Machine-learning estimates, not calculations

ML-estimated HSE06 run on alpha-Al2O3, La–Mn defect pair (LaAl–MnAl) (remark: shallow levels aren't counted) finished: transition level above valence band (+1/0) = 2.27 eV
ML-estimated HSE06 run on beta-Ga2O3 (space group C2/m, no. 12), Ti–K defect pair (Ti_{Ga}–K_{i}) (remark: shallow levels aren't counted) finished: transition level above valence band (+2/+1) = 3.13 eV